Q: What does ML-r2SCAN with HSE06's shift give for amorphous Ti0.68Al0.24Zr0.05Ba0.03OxNy (N/(N+O) = 0.46) (remark: a learned potential made the glass; this method failed a lab check)?
A: The predicted Tauc optical gap is 3.09 eV.

Q: What does ML-r2SCAN give for SrYCuSe2S (space group Cmcm) (remark: without LO-TO splitting)?
A: The highest Γ-point phonon frequency is 275 1/cm.

Task: estimate the ML-r2SCAN result for amorphous W53Zr28Ta19 (remark: a learned potential made the glass; the modulus is about 15% above a fully relaxed glass's).
Answer: modulus of elasticity 133 GPa

Q: What does ML-r2SCAN+rVV10 give for amorphous Si0.43B0.3Al0.27OxNy (N/(N+O) = 0.4) (remark: a learned potential made the glass)?
A: The density is 2.59 g/cm³.

Task: estimate the ML-r2SCAN with HSE06 band edges result for the AlGaN2 (000-1)/VPd3 interface (remark: this method failed a lab check).
Answer: n-type Schottky barrier height 2.38 eV

Task: estimate the ML-r2SCAN result for Lu4Zr2O7F6 (space group Pccm).
Answer: predicted band gap 4.69 eV

Task: estimate the ML-HSE06 result for the (110) surface plane of ZnCaGe2O6 (space group C2/c) (from the bulk band edges).
Answer: ionization energy 8.52 eV

Task: estimate the ML-r2SCAN result for Zn5MgY3Sb2 (space group P4/mmm).
Answer: Drude plasma energy ħΩ_p 4.00 eV

Task: estimate the ML-r2SCAN result for the (01-12) surface plane of InTlO3 (space group R-3).
Answer: ionization energy 6.28 eV

Q: What does ML-r2SCAN with HSE06 band edges give for the GaAs (001)/Nb5Si3 interface (remark: this method failed a lab check)?
A: The n-type Schottky barrier height is 0.60 eV.

Q: What does ML-r2SCAN give for Cs2NiAs2 (space group Cmcm)?
A: The shear modulus μ is 10.1 GPa.

Q: What does ML-r2SCAN give for TaHfLaS6 (space group P-31c) (at a temperature of 300 K)?
A: The isotopically pure lattice thermal conductivity is 1.92 W m⁻¹ K⁻¹.